Crystal & Functional & Dens. [g/cc] \\
\hline
amorphous S26As5Si4Se65 & an ML model of a learned potential & 3.45 \\
non-crystalline Si$_{0.81}$Sc$_{0.11}$Al$_{0.08}$O$_{1.905}$ & an ML model of a learned potential & 2.32 \\
amorphous Sb54Mg34Al12 oxide & an ML model of a learned potential & 4.13 \\
non-crystalline As$_{16}$Sb$_{9}$Si$_{13}$Te$_{62}$ & an ML model of a learned potential & 5.12 \\
non-crystalline Ga$_{0.62}$La$_{0.24}$Al$_{0.14}$O$_{x}$N$_{y}$ (N/(N+O) = 0.06) & an ML model of a learned potential & 4.71 \\
non-crystalline Ga$_{0.73}$Sc$_{0.16}$Ta$_{0.11}$O$_{x}$N$_{y}$ (N/(N+O) = 0.33) & an ML model of a learned potential & 4.96 \\
amorphous As97Al3 oxide & an ML model of a learned potential & 3.50 \\
amorphous Si71Sc26Ta3 oxynitride with 27% N & an ML model of a learned potential & 3.03 \\
non-crystalline SiO$_{2}$-MgO-Al$_{2}$O$_{3}$ (38.9 mol% MgO and 8.1 mol% Al$_{2}$O$_{3}$, balance SiO$_{2}$) & an ML model of a learned potential & 2.56 \\
amorphous Al44Y25Ta17Si14 oxide & an ML model of a learned potential & 4.53 \\
non-crystalline As$_{15}$Sb$_{6}$Te$_{79}$ & an ML model of a learned potential & 5.79 \\
non-crystalline As$_{23}$Si$_{5}$Te$_{72}$ & an ML model of a learned potential & 5.40 \\
amorphous Si68Al28Ti4 oxide & an ML model of a learned potential & 2.31 \\
amorphous Si93Ti7 oxynitride with 5% N & an ML model of a learned potential & 2.25 \\
amorphous Ge56Ga17S27 & an ML model of a learned potential & 4.29 \\
non-crystalline La$_{2}$O$_{3}$-doped SiO$_{2}$ (19 mol% La$_{2}$O$_{3}$) & an ML model of a learned potential & 3.63 \\
non-crystalline As$_{19}$Sb$_{13}$Se$_{47}$Te$_{21}$ & an ML model of a learned potential & 4.92 \\
non-crystalline S$_{48}$Se$_{52}$ & an ML model of a learned potential & 3.10 \\
non-crystalline Ge$_{39}$Se$_{29}$Te$_{32}$ & an ML model of a learned potential & 4.85 \\
amorphous Sr54Si32La14 oxide & an ML model of a learned potential & 4.24 \\
non-crystalline Si$_{0.91}$Sc$_{0.09}$O$_{x}$N$_{y}$ (N/(N+O) = 0.28) & an ML model of a learned potential & 2.60 \\
non-crystalline Si$_{0.62}$Y$_{0.23}$Al$_{0.15}$O$_{x}$N$_{y}$ (N/(N+O) = 0.12) & an ML model of a learned potential & 3.15 \\
non-crystalline La$_{2}$O$_{3}$-SiO$_{2}$-MgO (29.9 mol% La$_{2}$O$_{3}$ and 18.2 mol% MgO, balance SiO$_{2}$) & an ML model of a learned potential & 4.60 \\
non-crystalline Y$_{2}$O$_{3}$-SiO$_{2}$-Al$_{2}$O$_{3}$ (30 mol% Y$_{2}$O$_{3}$ and 12.9 mol% Al$_{2}$O$_{3}$, balance SiO$_{2}$) & an ML model of a learned potential & 3.71 \\